This document contains no calculations or measurements, only machine-learned estimates of what each named method would give. Some random noise has been added.

Checked the ML-predicted r²SCAN interface segregation energy for the Er₅Si₃/Si(001) heterointerface hosting the cobalt interstitial (remark: an idealized interface) and got -1.96 eV.
For an extra boron atom between lattice sites at the plane of contact between Pb and Ge(001) (remark: an idealized interface), the segregation energy (dopant energy at the best interface site minus that inside the semiconductor) expected from ML-predicted r²SCAN is -2.7 eV.
Based on ML-predicted r²SCAN, the segregation energy for substitutional gallium at the interface of Si(001) with an overlayer of BaGe₆ (relaxed from COD 4341768) (remark: an idealized interface) is estimated at -1.0 eV.
The ML-predicted r²SCAN value of the segregation energy (negative when the best interface site is more stable than a site inside the semiconductor) for substitutional indium on the Si site where Au meets Si(001) (remark: an idealized interface) is -1.57 eV.
ML-predicted r²SCAN segregation energy (minimum dopant energy over interface sites minus its energy within the semiconductor) for lithium at an interstitial site at the boundary between SiGe(001) and a film of Ru (hcp) (remark: an idealized interface): -0.2 eV.
System: the Ni₂Ge/Si(110) interface with interstitial scandium (remark: an idealized interface); functional: ML-predicted r²SCAN; bulk-to-interface segregation energy: -2.1 eV.
Density functional theory with ML-predicted r²SCAN puts the segregation energy (negative when the best interface site is more stable than a site inside the semiconductor) for substitutional beryllium on the Si site at the junction of AuAl₂ and Si(001) (remark: an idealized interface) at -1.3 eV.
Modelling interstitial chlorine in the interfacial region of RuO₂/Si(110) (remark: an idealized interface) with ML-predicted r²SCAN, one finds that the energy of segregation (dopant at the optimal interface site minus dopant in the semiconductor) is about -4.3 eV.
With the ML-predicted r²SCAN functional, the interfacial dopant segregation energy for the iron interstitial at the interface of ScB₂ (relaxed from COD 1510831) on Si(001) (remark: an idealized interface) works out to -2.6 eV.
What does ML-predicted r²SCAN give for the segregation energy (dopant energy at the best interface site minus that inside the semiconductor) of zirconium at an interstitial site at the interface that Si(111) forms with PdCoO₂ (remark: an idealized interface)? -3.2 eV.
